1. CsKTlCl3 (Immm, no. 71), (114)-oriented surface: ML-r2SCAN+rVV10 ionisation energy 5.59 eV
2. Rb4ZnOS2 (P21/c, no. 14), (12-2)-oriented surface: ML-DFT-r2SCAN ionisation energy 2.71 eV
3. Sr3VO5 (Pnma), (010) surface: ML-r2SCAN+rVV10 ionisation energy 2.00 eV
4. Ba2Sc3TaV3Se6O5 (P2/c, no. 13), (10-1)-oriented surface: ML-DFT-r2SCAN ionisation energy 3.10 eV
5. Ho3NSe3 (C2/c, no. 15), (001)-oriented surface: ML-DFT-r2SCAN (remark: 4f levels left out) ionisation energy 5.80 eV
6. ScGaHfO5 (P-1, no. 2), (111)-oriented surface: ML-DFT-r2SCAN ionisation energy 6.88 eV
7. Be4B6O13 (I-43m), (100) surface: ML-r2SCAN+U ionisation energy 7.62 eV
8. CsAgO (Cmcm, no. 63), (110)-oriented surface: ML-DFT-r2SCAN ionisation energy 2.42 eV
9. BiAlAs2 (P-4m2, no. 115), (112)-oriented surface: ML-DFT-r2SCAN ionisation energy 4.97 eV
10. RaTb2S4 (Pnma, no. 62), (001)-oriented surface: ML-DFT-r2SCAN (remark: 4f levels left out) ionisation energy 5.73 eV
11. Y2CaPdO6 (P21/c, no. 14), (001)-oriented surface: ML-DFT-r2SCAN ionisation energy 4.41 eV
12. Ra3FeSbO7 (I4mm, no. 107), (100)-oriented surface: ML-r2SCAN+U ionisation energy 3.64 eV
13. Sr2OBr2 (Ibam, no. 72), (010)-oriented surface: ML-DFT-r2SCAN ionisation energy 5.42 eV
14. K3LaAs2 (Ibam, no. 72), (130)-oriented surface: ML-DFT-r2SCAN ionisation energy 2.22 eV
15. RbDyBeTe3 (Cmcm), (110) surface: ML-DFT-r2SCAN (remark: 4f levels left out) ionisation energy 4.48 eV
16. SrSbAuSe3 (Cmcm, no. 63), (130)-oriented surface: ML-DFT-r2SCAN ionisation energy 4.50 eV
17. Sr2ZnMoO6 (P21/c, no. 14), (11-2)-oriented surface: ML-r2SCAN+rVV10 ionisation energy 6.09 eV
18. PbGeTeO6 (P312, no. 149), (0001)-oriented surface: ML-r2SCAN+rVV10 ionisation energy 5.81 eV
19. Y2Zr2O7 (P21/c, no. 14), (12-1)-oriented surface: ML-DFT-r2SCAN ionisation energy 6.26 eV
20. Ca2Zn(PO4)2 (P-1, no. 2), (001)-oriented surface: ML-DFT-r2SCAN ionisation energy 7.24 eV
21. Sr2LaCoO5 (C2), (001) surface: ML-DFT-r2SCAN ionisation energy 3.59 eV
22. TaSeBr3 (P2/c, no. 13), (010)-oriented surface: ML-r2SCAN+rVV10 ionisation energy 6.10 eV
23. KH4Cl5 (I41/a, no. 88), (114)-oriented surface: ML-DFT-r2SCAN ionisation energy 7.76 eV
24. Pb9O4Br10 (P4/n, no. 85), (100)-oriented surface: ML-r2SCAN+rVV10 ionisation energy 6.56 eV